Estimated by a model fitted to DFT

RuB2 (210) with a Ga (010) overlayer | surrogate r2SCAN+rVV10 (remark: this method has passed no lab check, and failed one on pairs that react) | work of separation W_sep: 2.4 J m⁻²
TaB (010) deposited on V3S (110) | surrogate r2SCAN+rVV10 | work of separation W_sep: 5.59 J m⁻²
NbAs (001) deposited on NiCl2 (0001) | surrogate r2SCAN+rVV10 (remark: this method failed a lab check: work of separation) | work of separation W_sep: 0.77 J m⁻²
P63/mmc TiSe(10-10) on P2/c LuTaO4(11-1) | surrogate r2SCAN+rVV10 (remark: this method failed a lab check: work of separation) | work of separation W_sep: 1.03 J m⁻²
P21/m Ir4Si5(001) on Cmcm ZrSi(010) | surrogate r2SCAN+rVV10 | work of separation W_sep: 3.19 J m⁻²
LaPt2 (110) deposited on Li2Te (110) | surrogate r2SCAN+rVV10 (remark: this method failed a lab check: work of separation) | work of separation W_sep: 0.98 J m⁻²
SrSn2As2 (0001) deposited on YSi (001) | surrogate r2SCAN+rVV10 | work of separation W_sep: 0.82 J m⁻²
YSi (111) with a Tl (0001) overlayer | surrogate r2SCAN+rVV10 (remark: this method has passed no lab check, and failed one on pairs that react) | work of separation W_sep: 1.12 J m⁻²
CuTe (001) deposited on HoHg (111) | surrogate r2SCAN+rVV10 | work of separation W_sep: 1.83 J m⁻²
Fm-3m NiSi2(111) on Pm-3m YPd3(111) | surrogate r2SCAN+rVV10 | work of separation W_sep: 2.94 J m⁻²
Ti6Ge5 (010) deposited on Gd2BiO2 (001) | surrogate r2SCAN+rVV10 | work of separation W_sep: 2.33 J m⁻²
Pt2Si3 (10-10) deposited on SnSe (010) [Cmcm] | surrogate r2SCAN+rVV10 (remark: this method failed a lab check: work of separation) | work of separation W_sep: 0.66 J m⁻²
Nb-ended Nb2AlC (0001) with a Hf (0001) overlayer | surrogate r2SCAN+rVV10 (remark: this method has passed no lab check, and failed one on pairs that react) | work of separation W_sep: 4.66 J m⁻²
BaNb4O6 (001) deposited on NbGe2 (10-10) | surrogate r2SCAN+rVV10 | work of separation W_sep: 1.72 J m⁻²
TaN (10-11) [P-6m2] deposited on CsCuO (110) | surrogate r2SCAN+rVV10 (remark: this method failed a lab check: work of separation) | work of separation W_sep: 0.46 J m⁻²
PtGeSe (010) deposited on MgSe (100) | surrogate r2SCAN+rVV10 | work of separation W_sep: 0.35 J m⁻²
Pnma NiGe(101) on P4/mmm FePt(100) | surrogate r2SCAN+rVV10 | work of separation W_sep: 3.66 J m⁻²
Ta-ended Ta2N (0001) with a K (110) overlayer | surrogate r2SCAN+rVV10 (remark: this method has passed no lab check, and failed one on pairs that react) | work of separation W_sep: 1.17 J m⁻²
Al (100) deposited on FePt (001) | surrogate r2SCAN+rVV10 | work of separation W_sep: 5.6 J m⁻²
Ta2GaC (0001) deposited on NbIr (100) | surrogate r2SCAN+rVV10 | work of separation W_sep: 5.82 J m⁻²
TaMoN (001) deposited on BaTe (100) | surrogate r2SCAN+rVV10 (remark: this method failed a lab check: work of separation) | work of separation W_sep: 0.78 J m⁻²
Pbcn Rh2O3(100) on R-3 ZnSnF6(01-12) | surrogate r2SCAN+rVV10 | work of separation W_sep: 0.94 J m⁻²
Ag3PSe4 (010) deposited on CdAs2 (100) | surrogate r2SCAN+rVV10 | work of separation W_sep: 0.56 J m⁻²
AuSn (10-10) deposited on Zr5Al3C (10-10) | surrogate r2SCAN+rVV10 | work of separation W_sep: 2.86 J m⁻²